# A fitted model's guesses

Calculations on BaCa₄Al₂Cr₆O₁₇ (P2₁2₁2₁) (at a temperature of 300 K) with ML-r2SCAN+U yield a lattice thermal conductivity without isotope scattering of 4.7 W m⁻¹ K⁻¹.
Calculations on LiBaSb (P63/mmc) with ML-r²SCAN yield an average LTC at 300 K excluding isotope scattering, from r2SCAN Boltzmann transport calculations of 3.4 W m⁻¹ K⁻¹.
With ML-r²SCAN, we obtain for Si₃Ge₃As₆IrPt (P2/c) (temperature: 300) an average LTC at 300 K excluding isotope scattering, from r2SCAN Boltzmann transport calculations of 10.1 W m⁻¹ K⁻¹.
Calculations on V₆Si₄O₁₇ (P1) (at a temperature of 300 K) with ML-r2SCAN+U yield a lattice thermal conductivity without isotope scattering of 7.6 W m⁻¹ K⁻¹.
Calculations on MgCd₄Se₅ (magnesium cadmium selenide) (I4̄) (at a temperature of 300 K) with ML-r2SCAN+rVV10 yield a lattice thermal conductivity without isotope scattering of 4.4 W m⁻¹ K⁻¹.
With ML-r2SCAN+U, we obtain for AcCoO₃ (actinium cobalt oxide) (Pnma) (at a temperature of 300 K) a lattice thermal conductivity without isotope scattering of 4.5 W m⁻¹ K⁻¹.
With ML-r²SCAN, we obtain for MgZnTeSe (P-1) an average LTC at 300 K excluding isotope scattering, from r2SCAN Boltzmann transport calculations of 7.6 W m⁻¹ K⁻¹.
Calculations on SrBPO₅ (P3₂21) (at a temperature of 300 K) with ML-r²SCAN yield a lattice thermal conductivity without isotope scattering of 2.61 W m⁻¹ K⁻¹.
Calculations on Ba₂PrOsO₆ (barium praseodymium osmium oxide) (C2/m) (at a temperature of 300 K) with ML-r²SCAN yield a lattice thermal conductivity without isotope scattering of 1.93 W m⁻¹ K⁻¹.
With ML-r²SCAN, we obtain for Au2SiSe3 (Cc) (at 300 K) a lattice thermal conductivity without isotope scattering of 0.86 W m⁻¹ K⁻¹.
With ML-r²SCAN, we obtain for BaZn₂(AsO₄)₂ (P2₁/c) an average LTC at 300 K excluding isotope scattering, from r2SCAN Boltzmann transport calculations of 1.11 W m⁻¹ K⁻¹.
Calculations on Hf15Te3Rh2S3O36 (P-1) with ML-r²SCAN yield an average LTC at 300 K excluding isotope scattering, from r2SCAN Boltzmann transport calculations of 3.18 W m⁻¹ K⁻¹.